# Approximate values from a learned model

ML-r2SCAN+rVV10 run on GaAs(110) (F-43m) covered by ZrSi2(010) (Cmcm) (remark: this method failed a lab check) finished: W_sep = 1.93 J/m^2
ML-PBEsol + spin-orbit coupling run on YAuSi3 [P1] finished: bulk resistivity at room temperature = 37.2 μΩ·cm
ML-r2SCAN+U run on KYCu2O4(103) [P4/mmm], from the bulk band edges finished: ionization potential = 4.59 eV
ML-HSE06 run on Sn3O2F2 [C2/c], (11-1) surface, from the bulk band edges finished: ionization potential = 5.30 eV
ML-r2SCAN run on Zr2Zn2Pd3Rh [P21/m] finished: shear modulus G = 45.8 GPa
ML-r2SCAN run on Li5Mg2BP4 [P-3] finished: optical dielectric constant calculated with r2SCAN = 6.65
ML-r2SCAN run on Sr6Al4NiPt2Au3 [Pmn21] finished: formation energy per atom = -0.71 eV per atom
ML-r2SCAN run on W3La on amorphous Al2O3 (remark: a learned potential made the glass; this method failed a lab check) finished: EWF = 3.43 eV
ML-r2SCAN+rVV10 with HSE06 band edges run on PrBr3(10-11) (P63/m)/ScPdSb(100) (F-43m) heterointerface (remark: 4f levels left out) finished: VBM of PrBr3 relative to ScPdSb = -3.63 eV
ML-r2SCAN run on a-Y0.67Si0.33O0.903N0.508 (remark: a learned potential made the glass) finished: formation energy per atom (ΔEf) = -2.76 eV per atom
ML-r2SCAN run on Zr3N2(011) [Immm] finished: surface formation energy = 2.12 J/m^2
ML-r2SCAN run on Mg3Sn2BiSeS2(210) [I4/m] finished: surface formation energy = 0.34 J/m^2
ML-r2SCAN run on a-(HfO2)0.86(ZrO2)0.104(Ta2O5)0.036 (remark: a learned potential made the glass) finished: static dielectric constant = 19.9
ML-r2SCAN with HSE06 band edges run on Ba2SrO3 [Immm], point defect N_O, in the growth that favours it most (remark: further charges may be stable) finished: energy of defect formation with the Fermi level at the gap centre = 1.17 eV
ML-r2SCAN run on Nd2Cd6S9 [P31m] finished: lattice contribution to the thermal conductivity at room temperature (directional average, single isotope per element, r2SCAN + BTE) = 2.61 W/m·K
ML-r2SCAN run on a-(BaO)0.422(La2O3)0.205(CaO)0.373 (remark: a learned potential made the glass) finished: static dielectric constant = 18.7